Rough figures, taken from calculations and perturbed at random

approximate HSE06 predicts that the C_O-Ca_Hf pair in monoclinic HfO2 has an association energy for C_O(+4) + Ca_Hf(-2) → C_O–Ca_Hf(+2) of 2.18 eV.